At the ML model of the study of a defect (r2SCAN+rVV10, against HSE06's band edges) level, H at an interstitial site in Ga1 In1 Na2 Se2 Te2 (C2, #5) (remark: further charges may be stable) shows a defect's formation energy in mid-gap, under the growth that favours it of 1.5 eV. At the ML-r2SCAN with HSE06 band edges level, Al on the Ge site in Ag2 Cd1 Ge1 S4 (Pmn2_1, #31) (at the allowed chemical potentials that minimize its formation energy) (remark: further charges may be stable) shows a formation energy with Fermi level in mid gap of 0.3 eV.